Q: What does ML-r²SCAN+rVV10 give for face-centered cubic Rh(100) on a cubic Cs2TeCl6(111) substrate (remark: this method failed a lab check)?
A: The work of separation is 0.85 J/m².

Task: estimate the ML-r²SCAN+rVV10 result for F-43m ZnTe(110) on Fm-3m PbF2(111) (remark: this method failed a lab check).
Answer: work of separation 0.40 J/m²

Task: estimate the ML-r²SCAN+rVV10 result for monoclinic CaGa4O7(110) on a trigonal TiTe2(0001) substrate (remark: this method failed a lab check).
Answer: work of separation 0.40 J/m²

Task: estimate the ML-r²SCAN+rVV10 result for tetragonal BiOI(001) on a cubic NaBr(100) substrate, coincidence cell 2 (remark: this method failed a lab check).
Answer: work of separation 0.21 J/m²